# Values estimated by a neural network for materials that may not exist

formula  space group  case  theory  remark  result
ReMnSi2  Cmcm  -  ML-r2SCAN meta-GGA  -  modulus of rigidity 140 GPa
cubic Ge2 I6 Mg1  Pa-3, no. 205  -  ML-r²SCAN, quasi-harmonic to first order  -  direction-averaged linear expansion coefficient α_L(300 K) computed with the r2SCAN functional 27.3 ppm/°C
amorphous Hf69Fe19Al7Ti5 oxide  -  -  ML-r²SCAN with HSE06's shift  a learned potential made the glass; this method failed a lab check  estimated Tauc gap energy E_T 4.29 eV
rhombohedral Ge1 Li1 S1 Si1  R3m, no. 160  vanadium substituting for Ge, growth conditions giving the lowest defect formation energy  ML-r²SCAN with HSE06 band edges  further charges may be stable  ΔH_f (E_F = E_VBM + E_g/2) 2.10 eV
orthorhombic Cl3 H2 N1 Zn2  Pmn2_1, no. 31  -  ML-HSE06 hybrid DFT  -  estimated E_g 5.36 eV
cubic Ba2 O6 Sb1 Y1  Fm-3m, no. 225  C substituting for O  ML-r²SCAN with HSE06 band edges  further charges may be stable  ε(-1/0) − E_v 3.26 eV
rhombohedral GeTe(11-20)/cubic CoAl2O4(110) interface  -  -  ML-r²SCAN+rVV10  this method failed a lab check  W_sep 0.88 J/m²
Ga2AsSb(001)–Rh2P interface  -  -  ML-r²SCAN with HSE06 band edges  this method failed a lab check  electron injection barrier 0.15 eV
half-Heusler DyNiSb(110)/cubic SrO(100) interface  -  -  ML-r²SCAN+rVV10  this method failed a lab check  W_sep 0.96 J/m²
LaFeGa5Ge  P4mm  -  ML-r2SCAN meta-GGA  -  intraband plasma frequency 3.06 eV
monolayer BiOI on Pd(100)  -  -  ML-r²SCAN+rVV10 with HSE06 band edges  this method failed a lab check  electron injection barrier -0.24 eV
rhombohedral I8 Np1 V1 Zr1  R-3m, no. 166  -  ML-r²SCAN and r²SCAN+rVV10  -  static ε_r 7.8
tetragonal O6 Ru1 Te1 Zn1  P4_2nm, no. 102  temperature: 300  ML-r2SCAN meta-GGA  -  directionally averaged lattice thermal conductivity κ_l at 300 K for a monoisotopic composition (Peierls–Boltzmann equation, r2SCAN) 17.6 W m-1 K-1
monoclinic B2 Cu2 Se1 Te3(1 0 1)  C2, no. 5  -  ML-r2SCAN meta-GGA  -  surface energy σ 0.33 J/m²
orthorhombic Hf1 O16 Si7  Immm, no. 71  Hf/Si site exchange, charge: 0  ML-r2SCAN meta-GGA  -  formation energy of a close antisite pair 1.43 eV
K3GdDy2P12O36  P21  -  ML-HSE06 hybrid DFT  -  high-frequency dielectric constant 2.45
monoclinic Br1 F3 O4 Sb4(1 1 2)  Pc, no. 7  -  ML-r²SCAN+rVV10  -  surface energy σ 0.32 J/m²
amorphous Y0.6Hf0.4O1.7 on Si  -  -  ML-r²SCAN with hybrid band edges  a learned potential made the glass; this method failed a lab check  conduction band offset E_c(Y0.6Hf0.4O1.7) − E_c(Si) 1.64 eV
ScRh on InGaAs2(001)  -  -  ML-r2SCAN meta-GGA  -  interfacial energy 0.39 J/m²
cubic As4 Se8 Sr1(1 0 0)  F-43m, no. 216  -  ML-r²SCAN+rVV10  -  IP 5.19 eV
tetragonal C2 Cs1 Cu1  P4/mmm, no. 123  -  ML-r2SCAN meta-GGA  -  heat of formation 0.20 eV/atom
BaGeF6  R-3m  Ga on Ge's site  ML-HSE06 hybrid DFT  further charges may be stable  ε(-1/0) − E_v 1.43 eV
manganese in nickel at 900 K  -  -  ML-r2SCAN meta-GGA  -  GB segregation free energy -0.21 eV
Fm-3m Cu(100) on Fd-3m Y2Ti2O7(110)  -  -  ML-r²SCAN+rVV10 with HSE06 band edges  this method failed a lab check  electron injection barrier 0.81 eV